Properties predicted by machine learning for known or invented materials.

| Formula | Theory | Electron barrier [eV] |
|---|---|---|
| CuPd (110)–YPO₄ (100) interface | ML-r2SCAN+rVV10 with HSE06 band edges | 4.00 |
| Cu₃Au (111)–V₂O₅ (001) interface | ML-r2SCAN+rVV10 with HSE06 band edges | 0.51 |
| TiAl (101)–NaF (001) interface | ML-r2SCAN+rVV10 with HSE06 band edges | 2.47 |
| Ti (0001)–BaF₂ (111) interface | ML-r2SCAN+rVV10 with HSE06 band edges | 1.84 |
| CuAu (101)–WO₃ (001) interface | ML-r2SCAN+rVV10 with HSE06 band edges | 0.32 |
| Bi (0001)–Sr-terminated SrHfO₃ (101) interface | ML-r2SCAN+rVV10 with HSE06 band edges | 3.53 |
| CuAu (101)–La₂O₃ (0001) interface | ML-r2SCAN+rVV10 with HSE06 band edges | 2.65 |
| W (110)–CaSnO₃ (001) interface | ML-r2SCAN+rVV10 with HSE06 band edges | 0.24 |
| Cu (001)–corundum-type Ga₂O₃ (112̄0) interface | ML-r2SCAN+rVV10 with HSE06 band edges | 0.77 |
| Sc (0001)–LiCl (001) interface | ML-r2SCAN+rVV10 with HSE06 band edges | 2.38 |
| Pd (111)–TiO2-terminated SrTiO₃ (001) interface | ML-r2SCAN+rVV10 with HSE06 band edges | 0.79 |
| Mg (0001)–diamond-type C (111) interface | ML-r2SCAN+rVV10 with HSE06 band edges | 3.83 |
| Tl(0001) on LaGaO3(010) (orthorhombic perovskite structure) | ML-r2SCAN+rVV10 with HSE06 band edges | 2.57 |
| Mo (110)–WO₃ (010) interface | ML-r2SCAN+rVV10 with HSE06 band edges | -0.13 |
| NiAl(110) on BaO(001) (rock salt structure) | ML-r2SCAN+rVV10 with HSE06 band edges | 0.83 |
| Cu (111)–KBr (001) interface | ML-r2SCAN+rVV10 with HSE06 band edges | 2.43 |
| Mo (110)–LaInO₃ (100) interface | ML-r2SCAN+rVV10 with HSE06 band edges | 0.76 |
| Ir (111)–La₂SiO₅ (1̄01) interface | ML-r2SCAN+rVV10 with HSE06 band edges | 3.49 |
| Y(0001) on LaGaO3(100) (orthorhombic perovskite structure) | ML-r2SCAN+rVV10 with HSE06 band edges | 1.25 |
| Ta (110)–α-silicon nitride-type Si₃N₄ (0001) interface | ML-r2SCAN+rVV10 with HSE06 band edges | 3.62 |
| Hf (0001)–SrO (001) interface | ML-r2SCAN+rVV10 with HSE06 band edges | 0.64 |
| Pb (111)–Ca-terminated CaTiO₃ (010) interface | ML-r2SCAN+rVV10 with HSE06 band edges | 1.22 |
| Re (0001)–LaInO₃ (100) interface | ML-r2SCAN+rVV10 with HSE06 band edges | 1.20 |
| Sn(100) on Ga2O3(100) (β-gallia structure) | ML-r2SCAN+rVV10 with HSE06 band edges | 0.50 |
| Pt(111) on Al2SiO5(001) (andalusite structure) | ML-r2SCAN+rVV10 with HSE06 band edges | 4.39 |
| Al(001) on LaAlO3(11−20) (rhombohedral perovskite structure) | ML-r2SCAN+rVV10 with HSE06 band edges | 1.05 |
| La (001)–NaF (110) interface | ML-r2SCAN+rVV10 with HSE06 band edges | 1.42 |
| Cr(110) on BeAl2O4(101) (olivine structure) | ML-r2SCAN+rVV10 with HSE06 band edges | 4.01 |
| Mg (0001)–LiCl (110) interface | ML-r2SCAN+rVV10 with HSE06 band edges | 3.32 |
| Fe (110)–NaF (001) interface | ML-r2SCAN+rVV10 with HSE06 band edges | 3.39 |
| Ag (111)–Y₂Si₂O₇ (111) interface | ML-r2SCAN+rVV10 with HSE06 band edges | 2.66 |
| CuAu (101)–corundum-type Al₂O₃ (0001) interface | ML-r2SCAN+rVV10 with HSE06 band edges | 5.48 |